{"compound": "BaPdTe", "space_group": "I4_1md", "system": "I substitutional on Te", "method": "ML-HSE06", "remark": "further charges may be stable", "(1−/0) level relative to the valence band maximum [eV]": 1.10}
{"compound": "Cu2MgGeTe2Se2", "space_group": "C2", "system": "vacant Mg site", "method": "ML-r²SCAN+rVV10 with HSE06 band edges", "remark": "further charges may be stable", "(1−/0) level relative to the valence band maximum [eV]": 0.04}
{"compound": "YAl3N4", "space_group": "Cm", "system": "Mg substitutional on Y", "method": "ML-DD-RSH-CAM", "remark": "further charges may be stable", "(1−/0) level relative to the valence band maximum [eV]": 1.50}
{"compound": "ThNI", "space_group": "P4/nmm", "system": "Nb substitutional on Th", "method": "ML-HSE06", "remark": "further charges may be stable", "(1−/0) level relative to the valence band maximum [eV]": 3.35}
{"compound": "GeTi2O6", "space_group": "C2/c", "system": "Y substitutional on Ge", "method": "ML-DD-RSH-CAM", "remark": "further charges may be stable", "(1−/0) level relative to the valence band maximum [eV]": 2.16}
{"compound": "MgSnO2", "space_group": "I-42d", "system": "H substitutional on O", "method": "ML-r²SCAN with HSE06 band edges", "remark": "further charges may be stable", "(1−/0) level relative to the valence band maximum [eV]": 1.81}
{"compound": "ordered Cd0.5Zn0.5O", "space_group": "Pna2_1", "system": "N substitutional on O", "method": "ML-r²SCAN with HSE06 band edges", "remark": "further charges may be stable", "(1−/0) level relative to the valence band maximum [eV]": 1.46}
{"compound": "ordered Ga0.75Al0.25N", "space_group": "Cm", "system": "Si substitutional on Al", "method": "ML-DD-RSH-CAM", "remark": "further charges may be stable", "(1−/0) level relative to the valence band maximum [eV]": 4.68}
{"compound": "Zn2GaPN4", "space_group": "I-4", "system": "C on N's site", "method": "ML-HSE06", "remark": "further charges may be stable", "(1−/0) level relative to the valence band maximum [eV]": 1.45}
{"compound": "NaLaGa4S8", "space_group": "Fddd", "system": "N substitutional on S", "method": "ML-DD-RSH-CAM", "remark": "further charges may be stable", "(1−/0) level relative to the valence band maximum [eV]": 1.46}
{"compound": "Ga4GeO8", "space_group": "C2/m", "system": "F substitutional on O", "method": "ML-HSE06", "remark": "further charges may be stable", "(1−/0) level relative to the valence band maximum [eV]": 4.22}
{"compound": "CsSnBi", "space_group": "C222_1", "system": "Bi antisite on the Sn site", "method": "ML-DD-RSH-CAM", "remark": "further charges may be stable", "(1−/0) level relative to the valence band maximum [eV]": 1.10}
{"compound": "ZnGa4As4S", "space_group": "R3m", "system": "Mg substitutional on Ga", "method": "ML-HSE06", "remark": "further charges may be stable", "(1−/0) level relative to the valence band maximum [eV]": 0.03}
{"compound": "CsAgTe", "space_group": "I4/mmm", "system": "native Ag interstitial", "method": "ML-r²SCAN+rVV10 with HSE06 band edges", "remark": "further charges may be stable", "(1−/0) level relative to the valence band maximum [eV]": 1.55}
{"compound": "GeP2", "space_group": "Pbam", "system": "N substitutional on P", "method": "ML-HSE06", "remark": "further charges may be stable", "(1−/0) level relative to the valence band maximum [eV]": 1.70}
{"compound": "Cu3VTe4", "space_group": "P-43m", "system": "vacant Cu site", "method": "ML-r²SCAN with HSE06 band edges", "remark": "further charges may be stable", "(1−/0) level relative to the valence band maximum [eV]": 0.04}
{"compound": "BaAu2SnS4", "space_group": "C222_1", "system": "N substitutional on S", "method": "ML-HSE06", "remark": "further charges may be stable", "(1−/0) level relative to the valence band maximum [eV]": 0.30}
{"compound": "ScGaSO6", "space_group": "P312", "system": "N on O's site", "method": "ML-HSE06", "remark": "further charges may be stable", "(1−/0) level relative to the valence band maximum [eV]": 2.49}
{"compound": "KClO4", "space_group": "I4_1/a", "system": "vacant K site", "method": "ML-r²SCAN with HSE06 band edges", "remark": "further charges may be stable", "(1−/0) level relative to the valence band maximum [eV]": 2.00}
{"compound": "AgAlSeS", "space_group": "Pna2_1", "system": "vacant S site", "method": "ML-HSE06", "remark": "further charges may be stable", "(1−/0) level relative to the valence band maximum [eV]": 2.44}
{"compound": "ScAlTeO6", "space_group": "P-31c", "system": "Mg substitutional on Al", "method": "ML-HSE06", "remark": "further charges may be stable", "(1−/0) level relative to the valence band maximum [eV]": 0.72}
{"compound": "InAsSe3", "space_group": "C2/m", "system": "Ca on In's site", "method": "ML-HSE06", "remark": "further charges may be stable", "(1−/0) level relative to the valence band maximum [eV]": 0.14}
{"compound": "CdSe", "space_group": "R3m", "system": "vacant Se site", "method": "ML-r²SCAN with HSE06 band edges", "remark": "further charges may be stable", "(1−/0) level relative to the valence band maximum [eV]": 1.88}
{"compound": "ZnGeAsP", "space_group": "Cc", "system": "Li substitutional on Zn", "method": "ML-HSE06", "remark": "further charges may be stable", "(1−/0) level relative to the valence band maximum [eV]": 0.02}